formula & symmetry & method & imaginary part of the interband dielectric function at 2 eV \\
\hline
Zr$_6$Ir$_5$Sn & Immm, no. 71 & ML-r²SCAN & 16.7 \\
Ag$_6$Ir & C2/m, no. 12 & ML-r²SCAN & 15.8 \\
Al43Sn7Ru7W2 & P4/mmm & ML-r²SCAN & 29.5 \\
SrPd$_2$Zn & C2/m, no. 12 & ML-r²SCAN & 10.4 \\
Al4Zn2RuAu4 & Imma & ML-r²SCAN & 19.3 \\
Ti$_6$CoIr & Pm$\bar{3}$, no. 200 & ML-r²SCAN & 27.2 \\
Ta$_3$VS$_6$ & P6$_3$22, no. 182 & ML-r²SCAN & 10.1 \\
YGa$_3$ & R$\bar{3}$m, no. 166 & ML-r²SCAN & 33.1 \\
Y$_2$ZnGa$_5$ & P3m1, no. 156 & ML-r²SCAN & 30.7 \\
Ba$_9$La$_3$Al$_8$Au$_4$ & P4/mmm, no. 123 & ML-r²SCAN & 15.7 \\
Pd$_2$TiRh$_3$Ge$_4$ & P$\bar{4}$m2, no. 115 & ML-r²SCAN & 22.0 \\
Ba$_6$In$_4$Ag$_3$Au & I$\bar{4}$2d, no. 122 & ML-r²SCAN & 13.2 \\
Ba3Ni2Ge7 & Cmmm & ML-r²SCAN & 14.9 \\
Ti$_3$Se$_2$Si$_3$ & P6$_3$/mcm, no. 193 & ML-r²SCAN & 18.1 \\
SrBiAl$_6$ & P4/mmm, no. 123 & ML-r²SCAN & 30.1 \\
YGa$_7$Cu$_{15}$ & F$\bar{4}$3m, no. 216 & ML-r²SCAN & 23.4 \\
Zr$_4$Te$_9$ & R$\bar{3}$m, no. 166 & ML-r2SCAN+rVV10 & 8.3 \\
Nd$_4$Nb$_3$Fe$_{24}$AgMo$_9$ & I4$_1$/a, no. 88 & ML-r²SCAN & 27.2 \\
Cu$_2$HfAl$_5$ & I4/mmm, no. 139 & ML-r²SCAN & 29.0 \\
Sr$_2$LaGaN & P4/mmm, no. 123 & ML-r²SCAN & 10.1 \\
Sc$_4$Zr$_2$Sn$_3$C$_3$ & C2/c, no. 15 & ML-r²SCAN & 17.8 \\
Mg2Cu3Zn & P63/mmc & ML-r²SCAN & 13.7 \\
BaCo$_3$ & R$\bar{3}$m, no. 166 & ML-r²SCAN & 13.8 \\
Y$_3$ScCu$_4$ & P4/mmm, no. 123 & ML-r²SCAN & 6.45 \\